These calculated values have been blurred a little, so none is exact.

Approximate r2SCAN+rVV10 with HSE06 band edges | the tetragonal ZrO2(001)/MgO(100) heterojunction | valence band offset Ev(ZrO2) − Ev(MgO) | -0.66 eV
Entry for the ZnSnF6(01-12)/Ho2O3(100) heterojunction (remark: 4f levels left out): approximate r2SCAN+rVV10 with HSE06 band edges valence band offset Ev(ZnSnF6) − Ev(Ho2O3) = -4.0 eV.
We report the approximate r2SCAN+rVV10 with HSE06 band edges valence band offset Ev(ScPtSb) − Ev(HfPdSn) for the ScPtSb(110)/HfPdSn(110) heterojunction as 0.00 eV.
For the SrCaSn(001)/tetragonal GeO2(101) heterojunction, the valence band offset Ev(SrCaSn) − Ev(GeO2) at the approximate r2SCAN+rVV10 with HSE06 band edges level of theory is 3.4 eV.
Within the approximate r2SCAN+rVV10 with HSE06 band edges approximation, the valence band offset Ev(Zn2V2O7) − Ev(Sr2Ge) for the Zn2V2O7(021)/Sr2Ge(001) heterojunction takes the value -3.1 eV.
For the cubic HfO2(110)/CuGaO2(01-12) heterojunction, we find the approximate r2SCAN+rVV10 with HSE06 band edges valence band offset Ev(HfO2) − Ev(CuGaO2) to be about -2.30 eV.
